BaSnO₃ (R3̄), native tin interstitial, in the growth that favours it most | ML-r2SCAN with HSE06 band edges (remark: further charges may be stable) | formation energy for EF in the middle of the band gap: 1.53 eV
Cs₂KPaS₄ (P2/m), nitrogen dopant on a sulfur site, in the growth that favours it most | ML-r2SCAN+rVV10 with HSE06 band edges (remark: further charges may be stable) | formation energy for EF in the middle of the band gap: 2.08 eV
AcH₂I (P3̄m1), nitrogen dopant on a hydrogen site | an ML model of the study of a defect (r2SCAN+rVV10, against HSE06's band edges) (remark: further charges may be stable) | energy of formation of the defect with the Fermi energy at the gap centre, in the growth limit that favours it: 1.60 eV
SnPoO₄ (I4₁/amd), antimony dopant on a tin site | an ML model of the study of a defect (r2SCAN, against HSE06's band edges) (remark: further charges may be stable) | energy of formation of the defect with the Fermi energy at the gap centre, in the growth limit that favours it: -0.51 eV
GeTePb₇S₇ (P6₃mc), phosphorus dopant on a sulfur site, in the growth that favours it most | ML-r2SCAN+rVV10 with HSE06 band edges (remark: further charges may be stable) | formation energy for EF in the middle of the band gap: 0.41 eV
Cu2TiSe3 (C2/m), Nb on Ti's site, in the growth that favours it most | ML-r2SCAN with HSE06 band edges (remark: further charges may be stable) | formation energy for EF in the middle of the band gap: 0.71 eV
Sr₂ScGaS₅ (Cmc2₁), nitrogen dopant on a sulfur site, in the growth that favours it most | ML-r2SCAN with HSE06 band edges (remark: further charges may be stable) | formation energy for EF in the middle of the band gap: 2.23 eV
PbHfS₃ (Cmcm), lead vacancy, in the growth that favours it most | ML-r2SCAN+rVV10 with HSE06 band edges (remark: further charges may be stable) | formation energy for EF in the middle of the band gap: 0.29 eV
InBO₂ (R3̄c), tin dopant on an indium site, in the growth that favours it most | ML-r2SCAN with HSE06 band edges (remark: further charges may be stable) | formation energy for EF in the middle of the band gap: 0.95 eV
ordered LiAl₀.₅Ga₀.₅Se₂ (I4̄), silicon dopant on a gallium site, in the growth that favours it most | ML-r2SCAN with HSE06 band edges (remark: further charges may be stable) | formation energy for EF in the middle of the band gap: 0.41 eV
Ba₂ScTlTe₅ (Cmc2₁), thallium vacancy, in the growth that favours it most | ML-r2SCAN+rVV10 with HSE06 band edges (remark: further charges may be stable) | formation energy for EF in the middle of the band gap: 0.88 eV
BeGa₂SnN₄ (I4̄2m), antisite beryllium on the gallium sublattice, in the growth that favours it most | ML-r2SCAN with HSE06 band edges (remark: further charges may be stable) | formation energy for EF in the middle of the band gap: 1.19 eV